Estimated by a model fitted to DFT

* P6422 TaSi2(0001)/R-3 La4Ti3O12(0001) junction: ML-predicted r2SCAN+rVV10 (remark: this method failed a lab check: work of separation) work of separation (WoS) 1.27 J/m²
* C2/m Gd3BiO3(100)/Fm-3m Li2Te(111) junction: ML-predicted r2SCAN+rVV10 work of separation (WoS) 0.47 J/m²
* Pm-3m VIr3(110) on Pm-3n Nb3Te(110): ML-predicted r2SCAN+rVV10 work of separation (WoS) 6.24 J/m²
* P63/mmc YSF(10-10)/Pm-3m KMgH3(110) junction: ML-predicted r2SCAN+rVV10 work of separation (WoS) 0.63 J/m²
* P4/nmm SrHBr(001) on Fd-3m MgAl2O4(100): ML-predicted r2SCAN+rVV10 work of separation (WoS) 0.79 J/m²
* F-43m GaP(111)A on P63/mmc BN(0001): ML-predicted r2SCAN+rVV10 work of separation (WoS) 0.39 J/m²
* I4/mmm Ba2HfS4(001)/Fd-3m Gd2Ti2O7(100) junction: ML-predicted r2SCAN+rVV10 work of separation (WoS) 0.8 J/m²
* Pnma TiSi(001) on P6/mmm YGa2(11-20): ML-predicted r2SCAN+rVV10 work of separation (WoS) 2.22 J/m²